crystal & space group & theory & E-modulus [GPa] \\
\hline
triclinic cadmium metavanadate & P$\bar{1}$ & ML-r2SCAN & 115 \\
trigonal W$_{15}$Ni$_2$Pd & P$\bar{3}$1m & ML-r2SCAN & 364 \\
hexagonal Ba$_3$InFe$_6$F$_{36}$ & P6$_3$mc & ML-r2SCAN & 45.6 \\
monoclinic SrSbS$_3$ & P2$_1$/c & ML-r2SCAN & 38.4 \\
rhombohedral Si$_3$Rh$_7$Zn$_2$ & R$\bar{3}$m & ML-r2SCAN & 213 \\
monoclinic Mg$_2$SiIr$_2$Pt$_9$Pb$_2$ & C2/m & ML-r2SCAN & 150 \\
orthorhombic Ba$_2$SnBi$_2$ & Immm & ML-r2SCAN+rVV10 & 48.8 \\
Zr4RhZn3 & P-6m2 & ML-r2SCAN & 97 \\